Formula; Space group; Theory; Electronic density of states at the Fermi level N(E_F) [per eV per atom]
monoclinic Sb2RhTe4; C2/m, No. 12; ML-r²SCAN; 0.381
monoclinic Tl3RhF7; Cm, No. 8; ML-r²SCAN; 0.243